Estimated by a model fitted to DFT

1. Fm-3m HoTe(100) on top of I4/mcm W2B(001): ML-estimated r2SCAN+rVV10 work of interfacial separation 2.4 J/m2
2. Na(110)/Al-ended Ti3AlC2(0001) interface: ML-estimated r2SCAN+rVV10 (remark: this method has passed no lab check, and failed one on pairs that react) work of separation (WoS) 1 J/m2
3. P6_3/mmc Pt2Si3(0001) on top of Pm-3m ZrIr3(100): ML-estimated r2SCAN+rVV10 work of interfacial separation 5.1 J/m2
4. I-4 Zr3Te(100) on Fm-3m LiH(100): ML-estimated r2SCAN+rVV10 (remark: this method failed a lab check: work of separation) work of interfacial separation 0.8 J/m2
5. Pm-3m YAg(110) on top of Im-3m Ta(100): ML-estimated r2SCAN+rVV10 work of interfacial separation 2.7 J/m2
6. NiAl(110) on B-ended MoB2(0001) (rhombohedral MoB2 structure): ML-estimated r2SCAN+rVV10 (remark: this method has passed no lab check, and failed one on pairs that react) work of separation (WoS) 3.3 J/m2
7. Pm-3m NbO(100) on top of P-4m2 AlInAs2(001) [zincblende (100)]: ML-estimated r2SCAN+rVV10 (remark: this method failed a lab check: work of separation) work of interfacial separation 2 J/m2
8. Pm-3m YbHg(110) on P6/mmm TaB2(0001): ML-estimated r2SCAN+rVV10 work of interfacial separation 2.8 J/m2